A fitted model's guesses (not calculations):

Task: estimate the ML-r2SCAN result for Sr6PRh [I4/mmm].
Answer: predicted bandgap 0.00 eV